Formula	Space group	Case	Theory	Remark	Transition level ε(−/0) measured from the VBM [eV]
monoclinic BaSc2Si3O10	#11	vanadium substitutional on scandium	ML-r2SCAN with HSE06 band edges	further charges may be stable	4.56
monoclinic Sr2B4S13	#14	chlorine substitutional on sulfur (Cl_{S})	ML-r2SCAN with HSE06 band edges	further charges may be stable	1.16
monoclinic PtSc2S4	#14	nitrogen substitutional on sulfur (N_{S})	ML-r2SCAN+rVV10 with HSE06 band edges	further charges may be stable	0.20
tetragonal Ag2BeSiSe4	#82	selenium vacancy (V_{Se})	ML-HSE06 hybrid DFT	further charges may be stable	2.04
triclinic Mg3Al4Ga8Si3P18	#1	magnesium vacancy (V_{Mg})	ML-HSE06 hybrid DFT	further charges may be stable	0.61
BeZnGe2As4	I-4	Li on Zn's site	ML-HSE06 hybrid DFT	further charges may be stable	0.03
cubic radium telluride	#225	tellurium vacancy (V_{Te})	ML-HSE06 hybrid DFT	further charges may be stable	2.83
rhombohedral Y3IrO6	#148	fluorine substitutional on oxygen (F_{O})	ML-HSE06 hybrid DFT	further charges may be stable	2.04
triclinic PdSi3P2	#1	palladium vacancy (V_{Pd})	ML-HSE06 hybrid DFT	further charges may be stable	0.31
monoclinic TmTeO4F	#12	oxygen vacancy (V_{O})	ML-HSE06 hybrid DFT	further charges may be stable; 4f levels left out	3.98
orthorhombic sodium monophosphide	#19	nitrogen substitutional on phosphorus (N_{P})	ML-r2SCAN with HSE06 band edges	further charges may be stable	1.44
rhombohedral germanium monosulfide	#160	rhodium substitutional on germanium (Rh_{Ge})	ML-HSE06 hybrid DFT	further charges may be stable	0.36
cubic copper(I) oxide	#224	nitrogen substitutional on oxygen (N_{O})	ML-r2SCAN with HSE06 band edges	further charges may be stable	0.60
BiY3O6	P21/c	La on O's site	ML-HSE06 hybrid DFT	further charges may be stable	2.41
chalcopyrite silver indium telluride	-	chromium substitutional on indium (Cr_{In})	ML-DD-RSH-CAM	further charges may be stable	0.40
MgHg2Se3	Cc	F on Se's site	ML-r2SCAN with HSE06 band edges	further charges may be stable	1.05
hexagonal WMoSe2S2	#187	manganese substitutional on tungsten (Mn_{W})	ML-r2SCAN+rVV10 with HSE06 band edges	further charges may be stable	0.91
orthorhombic SrSc2Se4	#70	selenium vacancy (V_{Se})	ML-r2SCAN+rVV10 with HSE06 band edges	further charges may be stable	2.30
monoclinic SrP2	#14	arsenic substitutional on phosphorus (As_{P})	ML-HSE06 hybrid DFT	further charges may be stable	1.55
monoclinic RuPS	#14	hydrogen interstitial (H_{i})	ML-DD-RSH-CAM	further charges may be stable	1.03
Tl2Zr(TeO3)2F2	Cmce	Ti on Zr's site	ML-DD-RSH-CAM	further charges may be stable	3.54
CaMnTe2	R-3m	N on Te's site	ML-HSE06 hybrid DFT	further charges may be stable	0.05
triclinic Ba(PI6)2	#1	iodine vacancy (V_{I})	ML-r2SCAN+rVV10 with HSE06 band edges	further charges may be stable	1.08
SnTe	Pnma	Ru on Sn's site	ML-HSE06 hybrid DFT	further charges may be stable	0.30